Surrogate-model predictions

formula  symmetry  case  theory  remark  result
3C-SiC  F-43m  single H interstitial adjacent to the Ni interstitial  ML-predicted HSE06  shallow levels aren't counted  +1/-1 charge-state transition energy above the VBM 1.86 eV
bixbyite In2O3  Ia-3  complex of a V_In vacancy and interstitial O  surrogate HSE06  -  binding energy (positive if they attract) (between neutral defects) 1.52 eV
wurtzite ZnO  -  complex of a Ge_Zn substitution and a N_i interstitial  ML-HSE06  -  neutral-state association energy 2.14 eV
α-Al2O3  -  diffusing Ta interstitials carrying total charge +3  surrogate HSE06  -  migration enthalpy 3.46 eV
bulk 2H-MoS2  -  Cl on S's site next to interstitial O  ML-HSE06  -  complex binding energy, Cl_S(0) + O_i(0) → Cl_S–O_i(0) 0.15 eV
hexagonal La2O3  -  Co_int with charge +3  surrogate r2SCAN  -  hopping barrier for long-range diffusion 1.43 eV
zinc-blende ZnTe  -  +1 state of Br interstitial  ML-HSE06  -  migration barrier 0.72 eV
bixbyite Sc2O3  -  C at an interstitial site paired with a vacancy on the O sublattice at nearest-neighbour distance  ML-estimated HSE06  shallow levels aren't counted  thermodynamic charge transition level (0/-1) from the valence band 4.38 eV
wurtzite AlN  -  complex of interstitial Ni and the Ti_Al substitutional defect at nearest-neighbour separation  ML-HSE06  -  E_B (neutral) 0.56 eV
α-quartz SiO2  -  As_Si-P_O pair  ML-predicted HSE06  shallow levels aren't counted  +2/+1 thermodynamic level (from VBM) 1.57 eV
zinc-blende CdTe  -  Y on Cd's site next to interstitial H  ML-predicted HSE06  -  complex binding energy for total charge +2 -0.19 eV
wurtzite GaN  -  Ag_Ga-C_Ga pair  ML-estimated HSE06  shallow levels aren't counted  ε(0/-1) above the valence band maximum 1.45 eV
hcp Ru  -  Y_Ru + V_Ru complex  estimated r2SCAN  -  activation energy for migration 2.65 eV
cubic GaP  -  Te occupying one P site directly beside substitutional Te on the P site  ML-predicted HSE06  -  binding energy (positive if they attract) (Te_P(+1) + Te_P(+1) → Te_P–Te_P(+2)) -0.41 eV
alpha-quartz GeO2  P3121  gallium substituting for germanium paired with an extra, interstitial hydrogen atom  surrogate HSE06  shallow levels aren't counted  (+1/0) level measured from the valence band maximum 0.49 eV
ZrO2  -  Ru interstitial with charge +1, tetragonal  surrogate HSE06  -  long-range migration barrier 2.26 eV
HfO2  -  Se on O moving with a neighbouring V_O in the 0 charge state, polar orthorhombic  ML-estimated r2SCAN  -  diffusion barrier 2.96 eV
wurtzite BeO  -  first-neighbour pair formed by C at a site normally held by O and a single S atom replacing O  surrogate HSE06  -  binding energy (positive if they attract) (C_O(-2) + S_O(0) → C_O–S_O(-2)) 0.7 eV
diamond cubic Si  Fd-3m  1NN complex of one Au atom in place of a host Si atom with Au at a site normally held by Si  ML-HSE06  -  binding energy of the pair in charge state -1 1.57 eV
SnO2  -  Br_i in the +3 charge state, rutile  ML-predicted HSE06  -  activation energy for migration 1.19 eV
Y2O3  Ia-3  migration of interstitial Sc, bixbyite, charge +3  ML-predicted HSE06  -  long-range migration barrier 1.7 eV
InGaZnO4  P2/m  nearest-neighbor pair of selenium in place of one oxygen atom and iron at a zinc site, an ordered alloy  ML-predicted HSE06  shallow levels aren't counted  transition level below conduction band (+1/0) 0.84 eV
Ge  -  -2 state of Ag_Ge bound to a nearest-neighbour Ge vacancy, diamond-cubic  estimated HSE06  -  migration barrier 1.2 eV
2H-WSe2  P63/mmc  N_Se-Cu_i pair  ML-predicted HSE06  -  fixed-charge binding energy (q = 0) 0.89 eV
ZB GaAs  -  Li at an interstitial site next to the O_As substitutional defect  ML-estimated HSE06  -  binding energy associated with O_As(-1) + Li_i(+1) → O_As–Li_i(0) 0.89 eV
Si3N4  P63/m  Sb interstitial in the +1 charge state, β-phase  ML-predicted HSE06  -  rate-limiting migration barrier 0.1 eV
β-Ga2O3  -  K at a site normally held by Ga paired with Ge on the Ga sublattice at nearest-neighbour distance  estimated HSE06  -  pair binding energy for a Fermi level at mid-gap 0.95 eV
HfZrO4  Pc  Be on Hf's site next to a vacancy of Zr, an ordered alloy  ML-HSE06  shallow levels aren't counted  depth of the 0/-1 level below the CBM 4.12 eV
tetragonal SrTiO3  I4/mcm  La_Sr-W_Ti pair  surrogate HSE06  -  binding energy of the neutral pair -0.12 eV